* amorphous La63Si28Hf9 oxide: ML-r²SCAN with HSE06's shift (remark: a learned potential made the glass; this method failed a lab check) estimated Tauc gap 5.68 eV
* Se-Li-Sn glass (15 at.% Li and 10 at.% Sn, balance Se): ML-r²SCAN with HSE06's shift (remark: a learned potential made the glass; this method failed a lab check) estimated Tauc gap 1.41 eV